Values estimated by a neural network for known or invented materials (not calculations).

ML-HSE06 gives CeB₂O₄Br in P-1 a high-frequency dielectric constant of 3.22.